Source of all values: a machine-learned model estimating the named method's output, not calculations or measurements. Some random noise has been added.

[surrogate r2SCAN] The interfacial segregation energy for C occupying one Ge site at the Ge(111) face beneath a layer of TiSi (remark: an idealized interface) is -1.22 eV.
Method: surrogate HSE06; property: defect binding energy (pair and separate parts all uncharged, positive means bound); structure: N at an interstitial site paired with the Cu_i defect at nearest-neighbour distance in wurtzite BeO; value: 6.2 eV.
Evaluating the binding energy (cost of moving the two defects far apart, all species neutral) for the H-on-Si substitution directly beside substitutional Pd on the Si site in SiGe, ordered as zinc blende (the real alloy is random) with surrogate HSE06 gives 1.79 eV.
With surrogate r2SCAN, the separation energy per unit area (after relaxation, impurity kept on the side that minimizes the energy) for Pt(111) bonded to Al2O3(0001) (corundum structure) with 0.15 ML of B in between (remark: not checked against measurements) is about 1.77 J/m2.
Turning to an interstitial O atom in the first coordination shell of the Fe-on-Si substitution in silicon, the surrogate HSE06 neutral binding energy (referenced to the two isolated neutral defects, positive if pairing is favoured) amounts to 0.4 eV.
The defect-pair binding energy (all species neutral, positive for attraction) that surrogate HSE06 assigns to Ti at an interstitial site and Cr occupying one Mg site on neighbouring sites in rock-salt MgO is about 5.3 eV.
Question: For the nearest-neighbour configuration of Te at a site normally held by S and La on the W sublattice in monolayer WS2, what is the pair binding strength (energy by which the neutral pair lies below its separate neutral constituents) in surrogate HSE06? Answer: 0.2 eV.
Note on Al at an interstitial site next to Mo at a site normally held by Ge in Ge: neutral-state binding energy with surrogate HSE06 is about 2.2 eV.
In surrogate HSE06, the defect-defect binding energy associated with a pair of adjacent defects in wurtzite GaN comprising Te on the N sublattice and Se at a site normally held by N (remark: all defects neutral) is 0.26 eV.
For Ga on a host lattice site at the interface between CoSi and Ge(111) (remark: an idealized interface), the segregation energy expected from surrogate r2SCAN is about -0.57 eV.
When an extra B atom between lattice sites at the Si(001) face beneath a layer of amorphous ErLaO3 (remark: an idealized interface; a learned potential made the glass) is treated with surrogate r2SCAN, the bulk-to-interface segregation energy is -5.9 eV.
